Estimates, from a fitted model

ML-estimated volume per atom [Å³ per atom]:
CaBiCuTe3 29.1
Tb3PbSi 26.3
Ca2PBr 27.1
NdB₄H₂IO₈ 12.57
Ti₂Pb₃Br₂O₆ 17.51
SrCdGaF₇ (space group C2/c) 13.68
Li₃NdIn₂ 21.3
Mn₃VSrAg₈ 18.39
MnNiAs₂O₇ (space group P2₁/c) 12.03
Zn₂Sb₂H₁₆C₄S₇N₂ 13.75
KFeAu₄O₆F₃ 15.07
Na₂YF (space group Pnma) 24.8
strontium hexafluoroaurate (SrAu₂F₁₂) 15.98
K₄Ni₄O₁₉ 14.21
NaTeH8C6N4 12.20
NbNiB2 9.72